# Predictions of a model fitted to DFT for real and hypothetical materials (not first-principles results)

Al2Pt2Ca [P4/nmm, tetragonal]
functional: ML-r2SCAN
highest plasma frequency: 5.0 eV

Ca3Ga11 [Immm]
functional: ML-r2SCAN
highest plasma frequency: 5.7 eV

Co2RuBeN [P4/mmm]
functional: ML-r2SCAN
highest plasma frequency: 3.6 eV

Bi7Si3 [R3m]
functional: ML-r2SCAN+rVV10
highest plasma frequency: 3.1 eV

Sn4InAu3Sr2 [P-4m2, tetragonal]
functional: ML-r2SCAN
highest plasma frequency: 4.9 eV

Mg2Sr13 [P-1, triclinic]
functional: ML-r2SCAN
highest plasma frequency: 2.1 eV

V3Si8Sb4Pd15 [I-4m2, tetragonal]
functional: ML-r2SCAN
highest plasma frequency: 3.1 eV

ZnLa3Ba4 [Pmm2, orthorhombic]
functional: ML-r2SCAN
highest plasma frequency: 1.8 eV

Y6C3Se2 [C2/m, monoclinic]
functional: ML-r2SCAN
highest plasma frequency: 2.5 eV

Cu2MgScSi2 [P-3m1, trigonal]
functional: ML-r2SCAN
highest plasma frequency: 5.4 eV

In5CuZn2Ti2 [R3, rhombohedral]
functional: ML-r2SCAN
highest plasma frequency: 3.6 eV

SnBa2La [P4/nmm, tetragonal]
functional: ML-r2SCAN
highest plasma frequency: 2.2 eV